Learned estimates of DFT results:

| formula | symmetry | theory | bulk modulus [GPa] |
|---|---|---|---|
| Ti₄ZrHfGe₆ | Cc | ML-PBEsol | 137 |